According to ML-r²SCAN, cubic GaGd<sub>3</sub>O [Pm-3m] has a formation energy of -1.50 eV/atom.

According to ML-r2SCAN+rVV10, a neutral S vacancy in Lu4Te2S [R-3m] (S-rich) has a formation energy of 4.77 eV.

At the ML-r2SCAN+rVV10 level, a monoclinic As<sub>2</sub>Ga<sub>3</sub>Sb(010) slab [Cc] shows a surface energy of 0.74 J/m2.

At the ML-r2SCAN+rVV10 level, SnSe monolayer supported on Tl(10-10) shows a unrelaxed work of separation of 0.50 J/m².